{"compound": "LuBiV2O8", "space_group": "I-4m2, no. 119", "method": "ML-r2SCAN+rVV10", "estimated band-gap energy [eV]": 3.01}
{"compound": "Ti3InPdPt4Au", "space_group": "Fmmm, no. 69", "method": "ML-DFT-r2SCAN", "ħω_p [eV]": 3.15}